Output of a DFT surrogate for real and hypothetical materials (not calculations)

Calculations on monoclinic Na3TaO4 (P2/c) with ML-DFT-r2SCAN yield an ε(0) of 11.3.
Calculations on orthorhombic ZnScInS4 (Imma) with ML-DFT-r2SCAN yield an ε(0) of 14.8.
Calculations on orthorhombic K2Th2O5 (Pnna) with ML-DFT-r2SCAN yield an ε(0) of 16.5.
Calculations on chalcopyrite BeGeAs2 with ML-DFT-r2SCAN yield an ε(0) of 12.2.
With ML-DFT-r2SCAN, we obtain for tetragonal K4VSnO7 (I4) an ε(0) of 9.2.
With ML-DFT-r2SCAN, we obtain for tetragonal Lu2Ge2O7 an ε(0) of 10.7.
With ML-DFT-r2SCAN, we obtain for hexagonal NaLa2SbO6 (P6222) an ε(0) of 14.3.
Calculations on LiB2O2N (I-4m2) with ML-DFT-r2SCAN yield an ε(0) of 7.7.